# Neural-network predictions for materials that may not exist (not calculations)

Q: What does ML-r²SCAN+rVV10 and PBEsol+U give for spinel Lu2MnSe4?
A: The electronic part of the relative permittivity (ε_el) is 7.04.

Task: estimate the ML-r²SCAN+U and HSE06 result for ThNi2(ZrO4)2 (space group P21/c).
Answer: electronic part of the relative permittivity (ε_el) 4.47